Estimates for ideal, clean interfaces

Mo$_{3}$Ga(110)/hexagonal Co(0001) interface; ML-r²SCAN+rVV10; work of interfacial separation 4.32 J/m²
MgO(100)/SrN$_{6}$(001) interface; ML-r²SCAN+rVV10; work of interfacial separation 0.49 J/m²
Ce(001)–Mo$_{2}$B(101) interface; ML-r²SCAN+rVV10 (remark: this method has passed no lab check, and failed one on pairs that react); work of separation (WoS) 3.68 J/m²
Cu(001) on MoO3(100) (molybdite structure); ML-r²SCAN+rVV10 (remark: this method failed a lab check: a work of adhesion's change between two substrates); work of separation (WoS) 1.13 J/m²
CuTe(001)/Nb(110) interface; ML-r²SCAN+rVV10; work of interfacial separation 2.11 J/m²
InGaN$_{2}$(010) [wurtzite (10-10)]/TaVO$_{5}$(100) interface; ML-r²SCAN+rVV10; work of interfacial separation 0.65 J/m²
I4/m Ti5Te4(110) on Pnma Ni2Ge(100); ML-r²SCAN+rVV10; work of interfacial separation 1.66 J/m²
I-4 Cu2ZnSnS4(001) on Pnma Ba3GeO(010); ML-r²SCAN+rVV10; work of interfacial separation 1.81 J/m²
Sr$_{2}$SnS$_{4}$(100)/CdF$_{2}$(110) interface; ML-r²SCAN+rVV10; work of interfacial separation 0.87 J/m²
P6/mmm AlB2(10-11) on Fddd TiSi2(001); ML-r²SCAN+rVV10; work of interfacial separation 2.6 J/m²
NbSb$_{2}$(001)/Nb$_{2}$C(100) interface; ML-r²SCAN+rVV10; work of interfacial separation 4.15 J/m²
MgGeN$_{2}$(100)/BaAu$_{2}$O$_{4}$(100) interface; ML-r²SCAN+rVV10; work of interfacial separation 2.41 J/m²
MgB$_{2}$(0001)/GdTaO$_{4}$(001) interface; ML-r²SCAN+rVV10 (remark: this method failed a lab check: work of separation); work of interfacial separation 1.42 J/m²
TiAl(101)/BaAg$_{5}$(10$\bar{1}$0) interface; ML-r²SCAN+rVV10; work of interfacial separation 2.1 J/m²
FeSe$_{2}$(001)/TlAgTe(101) interface; ML-r²SCAN+rVV10; work of interfacial separation 0.76 J/m²
Ni$_{2}$B(110)/LiCl(100) interface; ML-r²SCAN+rVV10 (remark: this method failed a lab check: work of separation); work of interfacial separation 0.85 J/m²